Values estimated by a neural network for possibly hypothetical materials.

With ML-DFT (r2SCAN), we obtain for CuGaSe3Sr (P21, No. 4) a high-frequency dielectric constant ε_∞ (r2SCAN) of 6.9.